Machine-learning estimates, not calculations

[ML-HSE06 hybrid DFT] Ge (germanium), Na_Ge-Cl_i pair: binding energy E_b ((Na_Ge–Cl_i)[0] formed from Na_Ge[-1] + Cl_i[+1], positive if bound) = 1.53 eV
[surrogate HSE06 hybrid DFT] monoclinic hafnia [P21/c], In_Hf-N_i pair (remark: shallow levels aren't counted): E_c − ε(+1/0) = 3.35 eV
[ML-predicted HSE06 hybrid DFT] sapphire (aluminum oxide), Fe_Al-Li_i pair (remark: shallow levels aren't counted): ε(0/-1) − E_v = 6.74 eV
[ML-HSE06 hybrid DFT] HfZrO4 (HZO) [Pc], Re_Zr-Co_i pair, ordered alloy (remark: shallow levels aren't counted): ε(+5/+4) − E_v = 1.99 eV